Estimates, from a fitted model

# ML-estimated band gap energy [electronvolts]; ML-estimated melting temperature [K]; ML-estimated enthalpy of formation [eV/atom]; ML-estimated rigidity modulus [GPa]; ML-estimated highest phonon frequency [cm⁻¹]
BeP 1.26, 1587, -0.44, 86, 630
Y(AlO2)3 7.12, 2138, -3.6, 106, 870
TbV2ScO8 3.43, 1954, -3.1, 51, 920
ordered Mg0.25Hg0.75S 1.51, 1189, -0.56, 16.7, 350
TbBiSe2O 0.73, 1455, -1.8, 29.5, 400
Cu6Cd3As4S12 (R3) 1.87, 942, -0.36, 23.1, 380
HgAsS3 2.20, 722, -0.18, 14.0, 420
KCoSbO4 2.38, 1596, -1.7, 34.4, 760
Rb4CuSb2Cl12 1.31, 656, -1.5, 7.7, 310
AgLa2NbSe4 0.96, 1665, -1.5, 29.0, 220
Cs1.96Na0.04AgBiBr6 2.13, 821, -1.3, 8.9, 180
YAlTe3 1.41, 1267, -1.1, 14.5, 330
NdS6Tb3 2.29, 1916, -2.4, 37.1, 340
Sb0.06Bi0.94I3 1.81, 654, -0.37, 7.1, 160
Sr0.9Ba0.1F2 10.54, 1609, -4.2, 33.3, 320
As0.89P0.11 0.54, 798, 0.00, 25.8, 360